Calculated results with some random noise added

Formula, Symmetry, Case, Method, Remark, Result
cubic BN, -, substitutional C impurity at the N site neighboring a substitutional Be impurity at the B site (C_N–Be_B), approximate hybrid DFT (HSE06), -, acceptor level (0/1-) above Ev 1.36 eV
C, Fd-3m, P on C's site next to Sn on C's site, approximate hybrid DFT (HSE06), P_C–Sn_C(-1) may not be converged, transition level (1+/1-) above Ev 4.57 eV